Machine-learning estimates, not calculations

- V8N(110) on an InGaO3(11-20) substrate: ML-estimated r2SCAN+rVV10 (remark: this method failed a lab check: work of separation) work of separation 3.3 J m⁻²
- R-3m KPrO2(0001) on Pmn21 Cu3AsS4(010): ML-estimated r2SCAN+rVV10 work of separation 0.5 J m⁻²
- TiW(100) [bcc (100)] on a PtO2(110) substrate: ML-estimated r2SCAN+rVV10 (remark: this method failed a lab check: work of separation) work of separation 6.5 J m⁻²
- Cu3Sn(100) on a Nb2O5(100) substrate: ML-estimated r2SCAN+rVV10 (remark: this method failed a lab check: work of separation) work of separation 1 J m⁻²
- Be(0001)–ReB2(11−20) interface: ML-estimated r2SCAN+rVV10 (remark: this method has passed no lab check, and failed one on pairs that react) work of separation 4.3 J m⁻²
- IrO2(110) on a NbC(100) substrate: ML-estimated r2SCAN+rVV10 work of separation 2.5 J m⁻²
- Ag(111) on a LaH2(111) substrate: ML-estimated r2SCAN+rVV10 work of separation 1.6 J m⁻²
- Ag(001)–LiGaO2(010) interface: ML-estimated r2SCAN+rVV10 (remark: this method failed a lab check: a work of adhesion's change between two substrates) work of separation 0.9 J m⁻²